Calculated results with some random noise added

{"compound": "monoclinic ZrO2", "system": "Sr_Zr substitution paired with a Sr_Zr substitution", "method": "approximate HSE06", "remark": "the host may rearrange around Sr_Zr–Sr_Zr(0); the host may rearrange around Sr_Zr(0)", "stabilization energy of the pair in Sr_Zr(0) + Sr_Zr(0) → Sr_Zr–Sr_Zr(0) [eV]": 1.27}
{"compound": "beta-Ga2O3", "space_group": "C2/m", "system": "C_O-Hf_Ga complex", "method": "approximate HSE06", "remark": "the host may rearrange around C_O–Hf_Ga(+3); the host may rearrange around C_O–Hf_Ga(+2)", "+3/+2 thermodynamic level (from VBM) [eV]": 1.24}